Surrogate-model predictions

gold(110)/Ag2BaGeS4(110) interface / ML-estimated r2SCAN+rVV10 (remark: this method failed a lab check: work of separation) / work of separation 1.4 J/m²
potassium telluride (110)/orthorhombic cesium lead bromide (010) interface / ML-estimated r2SCAN+rVV10 / work of separation 0.6 J/m²